Estimated by a model fitted to DFT

Formula; Method; Remark; Work of separation W_sep [J/m^2]
NbP(101) [I41md] grown on Er2O2Se(0001) [P-3m1]; ML-r2SCAN+rVV10; this method failed a lab check: work of separation; 1.41
Ca2Ta2O7(110) [Fd-3m] grown on BaMgF4(010) [Cmc21]; ML-r2SCAN+rVV10; -; 0.51
F-43m VFeSb(110) on P-43m Cu3NbSe4(110); ML-r2SCAN+rVV10; -; 1.56
BaZrN2(001) [P4/nmm] grown on LiAlGe(110) [F-43m]; ML-r2SCAN+rVV10; -; 0.86
Na(110)–ZnWO4(010) interface; ML-r2SCAN+rVV10; this method failed a lab check: a work of adhesion's change between two substrates; 0.95
Th(110) [Fm-3m] grown on Mo3Ga(110) [Pm-3n]; ML-r2SCAN+rVV10; -; 3.8
ZrH2(101) [I4/mmm] grown on Gd2BiO2(001) [I4/mmm]; ML-r2SCAN+rVV10; -; 1.76
Be(0001) [P63/mmc] grown on ZrPtGe(100) [Pnma]; ML-r2SCAN+rVV10; -; 3.47
P4/mmm FeNi(101) on Pm-3m YPd3(111); ML-r2SCAN+rVV10; -; 3.24
ThP(100) [Fm-3m] grown on Mo2N(001) [I41/amd]; ML-r2SCAN+rVV10; -; 2.89
Pm-3n Nb3Te(100) on Im-3m K(111); ML-r2SCAN+rVV10; -; 0.81
P63/mmc Cr2AlC(0001) on P42/mnm MoO2(001); ML-r2SCAN+rVV10; -; 3.23
SrNbO3(100) [Pnma] grown on HgCdTe2(100) [P-4m2] [zincblende (110)]; ML-r2SCAN+rVV10; this method failed a lab check: work of separation; 1.45
Al(111) [Fm-3m] grown on BaPd(010) [Cmcm]; ML-r2SCAN+rVV10; -; 1.32
Ir(111) [Fm-3m] grown on ScSb(100) [Fm-3m]; ML-r2SCAN+rVV10; -; 2.98
R-3m NaLuS2(0001) on C2/c GdNbO4(22-1); ML-r2SCAN+rVV10; -; 0.6
Amm2 BaTiO3(010) on Pnma Sb2Se3(100); ML-r2SCAN+rVV10; -; 0.53
Ta2N(10-10) [P-31m] grown on ZrO2(110) [Fm-3m]; ML-r2SCAN+rVV10; this method failed a lab check: work of separation; 2.53
Mo3Al2C(100) [P4132] grown on TaGe2(10-10) [P6222]; ML-r2SCAN+rVV10; -; 3.53
Sn(100)–CaWO4(112) interface; ML-r2SCAN+rVV10; this method failed a lab check: a work of adhesion's change between two substrates; 0.45
Fm-3m LaSb(100) on Fm-3m Pd(111); ML-r2SCAN+rVV10; -; 2.78
Zr3O(10-11) [R-3c] grown on LaPt2(100) [Fd-3m]; ML-r2SCAN+rVV10; -; 3.72
ThGe(100) [Fm-3m] grown on V3Ge(100) [Pm-3n]; ML-r2SCAN+rVV10; -; 2.52
SrNb4O6(001) [P4/mmm] grown on Co(10-10) [P63/mmc]; ML-r2SCAN+rVV10; -; 2.07